Approximate values from a learned model for known or invented materials

crystal; symmetry; method; result
Ba3O9Sc2Ti; No. 164; ML-DFT-r2SCAN; Drude plasma frequency 1.65 eV
Cu2TeO2S; Cc; ML-r2SCAN+rVV10; me* 0.93 m0